Surrogate-model predictions

I4/mmm MoSi2(001) on Fm-3m YB12(110) by estimated r2SCAN+rVV10 => work of separation 3.05 J/m²
Fm-3m LuS(100) on F-43m BeSe(100) by estimated r2SCAN+rVV10 (remark: this method failed a lab check: work of separation) => work of separation 1.17 J/m²
Al(001)/MgB-terminated MgB₂(10−14) by estimated r2SCAN+rVV10 (remark: this method has passed no lab check, and failed one on pairs that react) => work of separation 1.97 J/m²
BiTi₈O₇(010) with a TiAl(001) overlayer by estimated r2SCAN+rVV10 => work of separation 3.29 J/m²
CuBr(110) with a cubic CsPbBr₃(100) overlayer by estimated r2SCAN+rVV10 => work of separation 0.31 J/m²
Ba₂CaWO₆(001) with a Co₂MnGa(100) overlayer by estimated r2SCAN+rVV10 (remark: this method failed a lab check: work of separation) => work of separation 2.21 J/m²
NaRhO₂(0001) with a NbAu₂(11-20) overlayer by estimated r2SCAN+rVV10 (remark: this method failed a lab check: work of separation) => work of separation 1.1 J/m²
SrCO₃(001) with an InN(10-10) overlayer by estimated r2SCAN+rVV10 => work of separation 0.98 J/m²
Fd-3m YPt2(110) on P-4m2 CdZnTe2(100) [zincblende (110)] by estimated r2SCAN+rVV10 (remark: this method failed a lab check: work of separation) => work of separation 1.29 J/m²
AlSb(100) with a RbH(110) overlayer by estimated r2SCAN+rVV10 => work of separation 1.19 J/m²
Re(0001) on LaInO3(001) (orthorhombic perovskite structure) by estimated r2SCAN+rVV10 (remark: this method failed a lab check: a work of adhesion's change between two substrates) => work of separation 2.13 J/m²
cubic C(100) with a ZrSi(001) overlayer by estimated r2SCAN+rVV10 (remark: this method failed a lab check: work of separation) => work of separation 5.27 J/m²